Task: estimate the ML-r2SCAN result for Ca2VO4Br (space group Pbcm) (at 300 K).
Answer: τ_median of heat-conducting phonons 2.74 ps

Task: estimate the ML-r2SCAN result for monoclinic Pb₂UWO₈ (space group P2₁/c) (temp. 300 K).
Answer: τ_median of heat-conducting phonons 5.7 ps